Ti5Ge3 contact to β-Ga2O3(100) by ML-r2SCAN with HSE06 band edges (remark: this method failed a lab check) => n-type Schottky barrier 0.16 eV
Pd5B2 contact to H-terminated diamond(111) by ML-r2SCAN with HSE06 band edges (remark: this method failed a lab check) => n-type Schottky barrier 4.68 eV
Ta3Sn contact to GaN(000-1) by ML-r2SCAN with HSE06 band edges (remark: this method failed a lab check) => n-type Schottky barrier 0.94 eV
TiTe on ZnO(000-1) by ML-r2SCAN with HSE06 band edges (remark: this method failed a lab check) => n-type Schottky barrier 0.04 eV
VGe2 on c-BN(001) by ML-r2SCAN with HSE06 band edges (remark: this method failed a lab check) => n-type Schottky barrier 3.10 eV
ZrTe3 contact to Ge(111) by ML-r2SCAN with HSE06 band edges (remark: this method failed a lab check) => n-type Schottky barrier 0.52 eV
PdSn4 contact to α-Ga2O3(0001) by ML-r2SCAN with HSE06 band edges (remark: this method failed a lab check) => n-type Schottky barrier 1.41 eV
MoPt2Si3 contact to GaP(001) by ML-r2SCAN with HSE06 band edges (remark: this method failed a lab check) => n-type Schottky barrier 1.34 eV
MoAl5 contact to Si(111), with P segregation by ML-r2SCAN with HSE06 band edges (remark: this method failed a lab check) => n-type Schottky barrier 0.43 eV
ErH2 contact to CdSe(000-1) by ML-r2SCAN with HSE06 band edges (remark: this method failed a lab check; 4f levels left out) => n-type Schottky barrier -0.24 eV
V3Si contact to AlN(10-10) by ML-r2SCAN with HSE06 band edges (remark: this method failed a lab check) => n-type Schottky barrier 2.45 eV
LaZn5 contact to AlN(000-1) by ML-r2SCAN with HSE06 band edges (remark: this method failed a lab check) => n-type Schottky barrier 2.91 eV
Hf3Si2 contact to ZnO(10-10) by ML-r2SCAN with HSE06 band edges (remark: this method failed a lab check) => n-type Schottky barrier -0.24 eV
Ni3Si contact to AlGaN2(0001) by ML-r2SCAN with HSE06 band edges (remark: this method failed a lab check) => n-type Schottky barrier 2.19 eV
ZrRh3 contact to AlGaAs2(001) by ML-r2SCAN with HSE06 band edges (remark: this method failed a lab check) => n-type Schottky barrier 0.84 eV
RuGa contact to 6H-SiC(000-1) by ML-r2SCAN with HSE06 band edges (remark: this method failed a lab check) => n-type Schottky barrier 1.61 eV
Ti5Sn3 on AlGaN2(0001) by ML-r2SCAN with HSE06 band edges (remark: this method failed a lab check) => n-type Schottky barrier 0.94 eV
YIn contact to SiGe(001) by ML-r2SCAN with HSE06 band edges (remark: this method failed a lab check) => n-type Schottky barrier 0.33 eV
MgB2 contact to Ge(110) by ML-r2SCAN with HSE06 band edges (remark: this method failed a lab check) => n-type Schottky barrier 0.54 eV
YCu5 contact to N-terminated diamond(111) by ML-r2SCAN with HSE06 band edges (remark: this method failed a lab check) => n-type Schottky barrier 0.97 eV
TaNi2Ga on diamond(001) by ML-r2SCAN with HSE06 band edges (remark: this method failed a lab check) => n-type Schottky barrier 4.21 eV
PtIn2 contact to AlN(0001) by ML-r2SCAN with HSE06 band edges (remark: this method failed a lab check) => n-type Schottky barrier 2.65 eV
ErPt3 contact to Si(110) by ML-r2SCAN with HSE06 band edges (remark: this method failed a lab check; 4f levels left out) => n-type Schottky barrier 0.64 eV
V2Ga5 contact to diamond(110) by ML-r2SCAN with HSE06 band edges (remark: this method failed a lab check) => n-type Schottky barrier 4.29 eV
TiSb2 contact to CdS(000-1) by ML-r2SCAN with HSE06 band edges (remark: this method failed a lab check) => n-type Schottky barrier 0.39 eV
ScB2 contact to CdSe(0001) by ML-r2SCAN with HSE06 band edges (remark: this method failed a lab check) => n-type Schottky barrier -0.38 eV
SrSi contact to ZnO(10-10) by ML-r2SCAN with HSE06 band edges (remark: this method failed a lab check) => n-type Schottky barrier -0.37 eV
NbRh contact to Si(001), with Er segregation by ML-r2SCAN with HSE06 band edges (remark: this method failed a lab check; 4f levels left out) => n-type Schottky barrier 0.43 eV
La4Rh3 contact to α-Ga2O3(11-20) by ML-r2SCAN with HSE06 band edges (remark: this method failed a lab check) => n-type Schottky barrier 0.30 eV
ErSb contact to AlSb(001) by ML-r2SCAN with HSE06 band edges (remark: this method failed a lab check; 4f levels left out) => n-type Schottky barrier 1.04 eV
Lu3Si5 contact to 3C-SiC(001) by ML-r2SCAN with HSE06 band edges (remark: this method failed a lab check) => n-type Schottky barrier 0.17 eV
LaOs2 contact to CdSe(000-1) by ML-r2SCAN with HSE06 band edges (remark: this method failed a lab check) => n-type Schottky barrier -0.24 eV